Surrogate-model predictions

Within ML-estimated r2SCAN+rVV10, a film of β′-TaRu (101) on orthorhombic MgB4 (101) (remark: this method failed a lab check: work of separation) is found to have a work of separation of 2.99 J/m².
Within ML-estimated r2SCAN+rVV10, a film of hexagonal Hf (0001) on cubic LaTe (100) is found to have a work of separation of 1.78 J/m².